amorphous Nb65N35 oxide was studied in ML-r2SCAN with HSE06's shift (remark: a learned potential made the glass; this method failed a lab check), where its estimated band gap energy by the Tauc method equals 3.9 eV.

the interface of SrSnₓTi₁₋ₓO₃ (x = 0.5) with AgNbO₃, coherently strained to (001)-oriented SrSnO₃ was studied in an ML model of a dielectric-dependent hybrid + SOC (remark: this method failed a lab check), where its conduction band offset Ec(AgNbO₃) − Ec(SrSn₀.₅Ti₀.₅O₃) equals -1.7 eV.